ML estimates for materials that may not exist (not first-principles results)

| formula | symmetry | method | plasma frequency ω<sub>p</sub> [eV] |
|---|---|---|---|
| Ni<sub>3</sub>Pd<sub>2</sub>Cu | P4/mmm | ML-r2SCAN | 6.05 |